Approximate values from a learned model for known or invented materials (not calculations).

According to ML-r2SCAN, Ca<sub>2</sub>Li<sub>3</sub>SbO<sub>6</sub> [C2/m] (T = 300 K) has a specific-heat-weighted anharmonic phonon linewidth in percent of frequency of 6.53.
According to ML-r2SCAN, Ni<sub>14</sub>PdRu [P4/mmm] has a formation energy per atom including spin-orbit coupling of 0.06 eV atom⁻¹.